Estimates for ideal, clean interfaces

Pm-3m Ca3PN(100) on P42/mnm MgF2(100) | ML-estimated r²SCAN+rVV10 | work of separation 0.9 J/m^2
film of Ta2C(10-10) on GaBO3(10-11) | ML-estimated r²SCAN+rVV10 (remark: this method failed a lab check: work of separation) | work of separation 2.9 J/m^2
film of Hf5Si3(0001) on V2AlC(0001) | ML-estimated r²SCAN+rVV10 | work of separation 4.8 J/m^2
film of fcc Co(100) on ZrSe3(001) | ML-estimated r²SCAN+rVV10 (remark: this method failed a lab check: work of separation) | work of separation 1.6 J/m^2
film of W5Si3(100) on TiGa3(101) | ML-estimated r²SCAN+rVV10 | work of separation 2.9 J/m^2
film of Sn(110) on Na(100) | ML-estimated r²SCAN+rVV10 | work of separation 1.1 J/m^2
film of CuSe2(010) on Hf(0001) | ML-estimated r²SCAN+rVV10 | work of separation 3.5 J/m^2
I4/mmm Sr2ZnN2(001) on P21/c ZrO2(111) | ML-estimated r²SCAN+rVV10 | work of separation 0.8 J/m^2